formula & space group & case & method & remark & charge-state transition level (0/+) referenced to the VBM [eV] \\
\hline
K2TiO3 & Cmcm & Cr on Ti's site & ML-HSE06 & further charges may be stable & 2.11 \\
monoclinic MnSnS$_{4}$ & P2/m & vacancy on the sulfur sublattice ($\mathrm{V_{S}}$) & ML-HSE06 & further charges may be stable & 0.76 \\
rhombohedral Bi$_{2}$Te$_{2}$S & R$\bar{3}$m & bismuth-site niobium ($\mathrm{Nb_{Bi}}$) & ML-r2SCAN+rVV10 with HSE06 band edges & further charges may be stable & 0.45 \\
monoclinic Mg$_{2}$Si$_{2}$AsSb$_{3}$ & C2 & vacancy on the antimony sublattice ($\mathrm{V_{Sb}}$) & ML-DD-RSH-CAM & further charges may be stable & 0.45 \\
monoclinic Cu$_{6}$Ge$_{3}$Sn$_{3}$Se$_{4}$S$_{8}$ & Cm & copper-site nickel ($\mathrm{Ni_{Cu}}$) & ML-r2SCAN with HSE06 band edges & further charges may be stable & 0.50 \\
tetragonal Li$_{2}$WS$_{4}$ & I$\bar{4}$2m & tungsten-site strontium ($\mathrm{Sr_{W}}$) & ML-HSE06 & further charges may be stable & 0.92 \\
Ag2CdSnSeS3 & Cm & P on S's site & ML-HSE06 & further charges may be stable & 0.10 \\
monoclinic CdO$_{2}$ & C2/c & vacancy on the cadmium sublattice ($\mathrm{V_{Cd}}$) & ML-r2SCAN with HSE06 band edges & further charges may be stable & 0.53 \\